## trigonal InRuO3 (11-21) surface (space group P31c)
ML-r2SCAN results
surface formation energy: 1.4 J m⁻²